# Predictions of a model fitted to DFT for real and hypothetical materials (not first-principles results)

According to ML-r2SCAN+rVV10, the LiGa(100)/Bi2TeO6(110) interface has a minimum interfacial distance of 1.7 Å.
At the ML-r2SCAN+rVV10 level, Hf24.3Lu8.7Ti1.7O65.2 glass (remark: a learned potential made the glass) shows an average distance between bonded atoms of 2.13 Å.
At the ML-r2SCAN level, HfMn10Co [P4/mbm] shows an elastic constant C33 of 164 GPa.
According to ML-r2SCAN+rVV10, BiCuZrTe3 [Pnma] has a magnetization M of 0.00 μB per atom.